Machine-learning estimates, not calculations

When the Mo_Si-W_Zr pair in ZrSiO4 [I41/amd] is calculated with estimated HSE06 (remark: shallow levels aren't counted), the transition level below conduction band (+4/+3) is 4.18 eV.

When C at a site normally held by As and one F atom in an interstitial position on neighbouring sites in zinc-blende GaAs is calculated with ML-estimated HSE06, the binding energy for all-neutral constituents is 1.14 eV.

When Sr on Al's site next to interstitial C in w-AlN is calculated with ML-predicted HSE06 (remark: shallow levels aren't counted), the ε(+1/0) − E_V is 2.28 eV.

When silicon at a boron site next to an iron atom at an interstitial site in BN [F-43m] is calculated with estimated HSE06 (remark: shallow levels aren't counted), the position of the +2/+1 level above the VBM is 2.95 eV.